Estimates for ideal, clean interfaces

* film of IrGe4 (10-11) on RbCaF3 (100): ML-r2SCAN+rVV10 (remark: this method failed a lab check: work of separation) interfacial work of separation 0.65 J m-2
* film of Os (0001) on ZrTe (11-20): ML-r2SCAN+rVV10 interfacial work of separation 2.92 J m-2
* film of WB2 (0001) on OsAl2 (110): ML-r2SCAN+rVV10 (remark: this method failed a lab check: work of separation) interfacial work of separation 4.96 J m-2
* film of Rb2HgO2 (101) on Li2Te (111): ML-r2SCAN+rVV10 interfacial work of separation 0.63 J m-2
* film of ScSi (010) on Tc (10-10): ML-r2SCAN+rVV10 interfacial work of separation 3.43 J m-2
* film of trigonal GeO2 (10-10) on MnF2 (101): ML-r2SCAN+rVV10 interfacial work of separation 1.85 J m-2
* film of Cu3Ge (001) on HfN (100): ML-r2SCAN+rVV10 interfacial work of separation 2.17 J m-2
* P4/mmm MnGa(001) on P213 ZrOS(110): ML-r2SCAN+rVV10 (remark: this method failed a lab check: work of separation) interfacial work of separation 1.86 J m-2
* film of V3S (101) on LaZn5 (11-21): ML-r2SCAN+rVV10 interfacial work of separation 2.89 J m-2
* film of MgIn2S4 (100) on NdSF (001): ML-r2SCAN+rVV10 interfacial work of separation 0.59 J m-2
* Im-3m Nb(111) on Fm-3m Al(100): ML-r2SCAN+rVV10 interfacial work of separation 3.85 J m-2
* Ca (001)–C40-structured NbSi2 (0001) interface: ML-r2SCAN+rVV10 (remark: this method has passed no lab check, and failed one on pairs that react) interfacial work of separation 1.93 J m-2
* film of Cu6Sn5 (001) on Sn (101): ML-r2SCAN+rVV10 interfacial work of separation 1.57 J m-2
* film of LaNbO4 (010) on P (010): ML-r2SCAN+rVV10 interfacial work of separation 0.34 J m-2
* film of Ta (100) on Sr2Ge (010): ML-r2SCAN+rVV10 (remark: this method failed a lab check: work of separation) interfacial work of separation 2.01 J m-2
* P63/mmc BaAgP(0001) on P63/mmc Sc2O2S(0001): ML-r2SCAN+rVV10 interfacial work of separation 0.45 J m-2
* film of ZrMo2O8 (001) on HgF2 (110): ML-r2SCAN+rVV10 interfacial work of separation 0.7 J m-2
* I41/amd WB(001) on P63/mmc Hf(0001): ML-r2SCAN+rVV10 interfacial work of separation 5.19 J m-2
* film of TiSi2 (010) (Cmcm) on HfB2 (11-20): ML-r2SCAN+rVV10 interfacial work of separation 3.98 J m-2
* film of NiGe (011) on Nb5Si3 (110): ML-r2SCAN+rVV10 interfacial work of separation 3.39 J m-2
* film of Ni3Sn4 (001) on MoSi2 (110): ML-r2SCAN+rVV10 interfacial work of separation 2.67 J m-2
* film of Au (111) on YCu5 (10-10): ML-r2SCAN+rVV10 interfacial work of separation 3.13 J m-2
* Au (001)–rutile-structured RuO2 (110) interface: ML-r2SCAN+rVV10 (remark: this method has passed no lab check, and failed one on pairs that react) interfacial work of separation 1.35 J m-2
* film of Mg (0001) on KPrS2 (0001): ML-r2SCAN+rVV10 (remark: this method failed a lab check: work of separation) interfacial work of separation 0.21 J m-2
* P4/mmm TiAl(101) on Ibam V6Si5(110): ML-r2SCAN+rVV10 interfacial work of separation 3.76 J m-2
* Hf (0001)–ζ-Fe2N-structured V2C (111) interface: ML-r2SCAN+rVV10 (remark: this method has passed no lab check, and failed one on pairs that react) interfacial work of separation 4.23 J m-2
* P4/mmm TaRu(111) on Pm-3m TbHg(110): ML-r2SCAN+rVV10 interfacial work of separation 3.31 J m-2
* Ir (001)–Ti-terminated Mn5Si3-structured Ti5Si3 (10−11) interface: ML-r2SCAN+rVV10 (remark: this method has passed no lab check, and failed one on pairs that react) interfacial work of separation 6.02 J m-2
* film of Rh (111) on Ti8C5 (01-15): ML-r2SCAN+rVV10 interfacial work of separation 4.58 J m-2
* film of RbO (011) on YNiSb (110): ML-r2SCAN+rVV10 interfacial work of separation 0.69 J m-2
* film of SnS2 (0001) on AlN (0001)A: ML-r2SCAN+rVV10 interfacial work of separation 1 J m-2
* film of Nb3Te (110) on SnSe (100) (Pnma): ML-r2SCAN+rVV10 (remark: this method failed a lab check: work of separation) interfacial work of separation 2.48 J m-2